Estimates, from a fitted model

Columns: ML-estimated total thermal conductivity [W/(cm K)]; ML-estimated atomic volume [Å³]; ML-estimated temperature of fusion [K]
Ge$_{0.05}$Si$_{0.95}$O$_2$ | 0.0472 12.86 1428
InO (indium monoxide) (P$\bar{6}$m2, No. 187) | 0.231 17.75 1566
Cd$_2$Ge$_{0.9}$Si$_{0.1}$ | 0.0400 22.7 712
Cs$_2$BiSCl$_3$ | 0.00364 35.2 775
Cs$_4$GeSe$_4$ | 0.00500 39.3 957
ZnS$_{0.92}$O$_{0.08}$ | 0.071 19.19 1770
HoSSb | 0.141 23.4 1793
MoCoSn (F$\bar{4}$3m, No. 216) | 0.084 16.33 1469